We used a machine-learned model to estimate what the named method would give for every value below; these are not calculations or measurements. Some random noise has been added.

For the Cu interstitial immediately neighbouring Zn on the Si sublattice in SiGe, ordered as zinc blende (the real alloy is random), the neutral binding energy (referenced to the two isolated neutral defects, positive if pairing is favoured) at the ML-HSE06 level of theory is about 1.5 eV.
System: the nearest-neighbour configuration of one Zn atom in an interstitial position and one C atom in an interstitial position in Si (Fd-3m); functional: ML-HSE06; neutral-pair binding energy (positive when the pair is more stable than its separate neutral parts): 1.7 eV.
For the Ga_Ge substitutional defect next to the In_Ge substitutional defect in Ge, the binding energy (cost of moving the two defects far apart, all species neutral) expected from ML-HSE06 is 0.2 eV.
If ML-HSE06 is used for an extra Hf atom between lattice sites immediately neighbouring Li occupying one Ge site in Ge (remark: all defects neutral), the resulting binding energy is about 2.5 eV.
Within ML-HSE06, the attachment energy (one extra neutral interstitial joining a neutral cluster, positive if bound) for interstitial Cr trapped by a monovacancy with one Bi substituted in its first shell in Si comes to 2.2 eV.
Checked the ML-HSE06 neutral-pair binding energy for an extra Pt atom between lattice sites and B on the Ge sublattice side by side in germanium and got 0.6 eV.
Method: ML-HSE06; property: defect binding energy (pair and separate parts all uncharged, positive means bound); structure: a complex of the N_Ge substitutional defect and a single Nb interstitial at nearest-neighbour separation in SiGe (F-43m); value: about 1.9 eV.
